Machine-learning estimates, not calculations

Crystal  Theory  Remark  Work of separation [J/m²]
Fm-3m LaS(100) on I4/mcm CuAl2(110)  estimated r2SCAN+rVV10  -  1.62
rhombohedral KPrS2 (0001) grown on tetragonal MgF2 (101)  estimated r2SCAN+rVV10  -  0.22
full-Heusler Co2MnAl (110) grown on cubic SrPd2 (100)  estimated r2SCAN+rVV10  -  2.8
Pm-3n Nb3Te(100) on I4/mmm Mn2Au(001)  estimated r2SCAN+rVV10  -  3.45
Cmcm ZrSi2(021) on I4/mcm Zr2Si(211)  estimated r2SCAN+rVV10  -  3.13
cubic FeNi3 (100) grown on hexagonal TiB2 (0001)  estimated r2SCAN+rVV10  -  5.9
cubic HfC (100) grown on tetragonal Ba2SnO4 (001)  estimated r2SCAN+rVV10  this method failed a lab check: work of separation  0.64
tetragonal Sn (110) grown on B2 SmRh (111)  estimated r2SCAN+rVV10  -  2.82
P-6m2 MoP(10-10) on Pbca HfO2(010)  estimated r2SCAN+rVV10  this method failed a lab check: work of separation  1.47
MAX-phase Zr2InN (0001) grown on rhombohedral Sb (0001)  estimated r2SCAN+rVV10  -  2
La (111) bonded to ζ-Fe2N-structured Mo2C (111)  estimated r2SCAN+rVV10  this method has passed no lab check, and failed one on pairs that react  3.05
tetragonal Mo2N (001) grown on tetragonal SnO2 (100)  estimated r2SCAN+rVV10  this method failed a lab check: work of separation  2.38